Estimates from a network trained on simulations for known or invented materials

ML-r²SCAN+rVV10 with HSE06 band edges gives lead iodide (0001) (P63mc) [4H polytype] deposited on Al5C3N (0001) (P63/mmc) a valence offset (film less substrate) of -1.77 eV. ML-r²SCAN+rVV10 predicts that the (101) surface of Ba3Sr6As3PN2 in Pm has a surface energy of 0.71 J/m². ML-r2SCAN meta-GGA gives Ra2RhO5 in Pnma a shear modulus of 40.5 GPa. ML-r²SCAN on a learned potential's paths predicts that V_Sc migration in orthorhombic MgSc3As in Pmn21 (path: the easiest) has a migration barrier of 0.81 eV.